Estimates for ideal, clean interfaces

Task: estimate the ML-predicted r2SCAN+rVV10 result for protactinium(101) grown on magnesium(10-10).
Answer: ideal work of separation (W_sep) 2.1 J m-2

Q: What does ML-predicted r2SCAN+rVV10 give for P63/mmc PdTe(10-10) on Cmcm ZrGe2(021)?
A: The ideal work of separation (W_sep) is 1.2 J m-2.

Task: estimate the ML-predicted r2SCAN+rVV10 result for Cmcm CaAg(010) on I41/a HfGeO4(001) (remark: this method failed a lab check: work of separation).
Answer: ideal work of separation (W_sep) 1.9 J m-2

Q: What does ML-predicted r2SCAN+rVV10 give for Fm-3m TiN(100) on I4/mmm Ca4Bi2O(001) (remark: this method failed a lab check: work of separation)?
A: The ideal work of separation (W_sep) is 0.7 J m-2.

Q: What does ML-predicted r2SCAN+rVV10 give for gallium arsenide (100) grown on Ba3In2O6(001)?
A: The ideal work of separation (W_sep) is 1 J m-2.

Q: What does ML-predicted r2SCAN+rVV10 give for potassium lanthanum sulfide (10-14) grown on tungsten diselenide (0001)?
A: The ideal work of separation (W_sep) is 0.4 J m-2.

Q: What does ML-predicted r2SCAN+rVV10 give for LaCuO2(01-12) grown on Bi2TeO6(110)?
A: The ideal work of separation (W_sep) is 1 J m-2.

Task: estimate the ML-predicted r2SCAN+rVV10 result for Co2FeAl(100) grown on Zr3O(10-11).
Answer: ideal work of separation (W_sep) 4.2 J m-2

Q: What does ML-predicted r2SCAN+rVV10 give for Zr3Si(110) grown on lanthanum gallate (100) (remark: this method failed a lab check: work of separation)?
A: The ideal work of separation (W_sep) is 3.4 J m-2.

Task: estimate the ML-predicted r2SCAN+rVV10 result for beryllium(10-11) grown on NbRh3(111).
Answer: ideal work of separation (W_sep) 4.8 J m-2

Task: estimate the ML-predicted r2SCAN+rVV10 result for Al(001) on Mo-ended SrMoO3(001) (cubic perovskite structure) (remark: this method has passed no lab check, and failed one on pairs that react).
Answer: separation work 2 J m-2

Q: What does ML-predicted r2SCAN+rVV10 give for tungsten mononitride (10-12) grown on Mg2PN3(100) (remark: this method failed a lab check: work of separation)?
A: The ideal work of separation (W_sep) is 2.6 J m-2.

Task: estimate the ML-predicted r2SCAN+rVV10 result for copper(100) grown on MgAu(111).
Answer: ideal work of separation (W_sep) 2.5 J m-2

Task: estimate the ML-predicted r2SCAN+rVV10 result for NbGa3(101) grown on palladium monosilicide (011).
Answer: ideal work of separation (W_sep) 2.5 J m-2

Task: estimate the ML-predicted r2SCAN+rVV10 result for aluminum(111) grown on tellurium trioxide (10-11) (remark: this method failed a lab check: work of separation).
Answer: ideal work of separation (W_sep) 5.7 J m-2

Task: estimate the ML-predicted r2SCAN+rVV10 result for dihafnium silicide (001) grown on Nb3B4(001).
Answer: ideal work of separation (W_sep) 4.8 J m-2

Task: estimate the ML-predicted r2SCAN+rVV10 result for the rhenium(0001)/yttrium oxyfluoride (0001) (rhombohedral oxyfluoride structure) interface (remark: this method failed a lab check: a work of adhesion's change between two substrates).
Answer: separation work 0.5 J m-2

Q: What does ML-predicted r2SCAN+rVV10 give for Bi3Se4(0001) grown on copper diselenide (001)?
A: The ideal work of separation (W_sep) is 0.5 J m-2.

Task: estimate the ML-predicted r2SCAN+rVV10 result for the chromium(110)/TiAl-terminated Ti3AlN(001) (antiperovskite structure) interface (remark: this method has passed no lab check, and failed one on pairs that react).
Answer: separation work 3.3 J m-2

Task: estimate the ML-predicted r2SCAN+rVV10 result for the AgMg(110)/Ta-terminated Ta2AlC(0001) (211 MAX structure) interface (remark: this method has passed no lab check, and failed one on pairs that react).
Answer: separation work 3.2 J m-2

Task: estimate the ML-predicted r2SCAN+rVV10 result for silver subfluoride (10-10) grown on copper gallium telluride (110) (remark: this method failed a lab check: work of separation).
Answer: ideal work of separation (W_sep) 1.1 J m-2

Task: estimate the ML-predicted r2SCAN+rVV10 result for platinum manganese (101) grown on yttrium diboride (10-11).
Answer: ideal work of separation (W_sep) 2.9 J m-2

Task: estimate the ML-predicted r2SCAN+rVV10 result for P63/mmc LaSeF(10-10) on R-3m NaYS2(10-14).
Answer: ideal work of separation (W_sep) 0.7 J m-2

Task: estimate the ML-predicted r2SCAN+rVV10 result for vanadium phosphide (10-10) grown on zinc aluminum telluride (100) (remark: this method failed a lab check: work of separation).
Answer: ideal work of separation (W_sep) 0.7 J m-2